Machine-learning estimates, not calculations

We ran surrogate HSE06 on the first-neighbour pair formed by Ta substituting for Hf and Be at an interstitial site in polar orthorhombic HfO2 (remark: shallow levels aren't counted) and found that its transition level for -3/-4 relative to the VBM is 5.62 eV.
We ran ML-predicted HSE06 on a complex of substitutional B on the Si site and Ge on the C sublattice at nearest-neighbour separation in 4H-SiC (remark: shallow levels aren't counted) and found that its +1/0 ionization level above the VBM is 0.45 eV.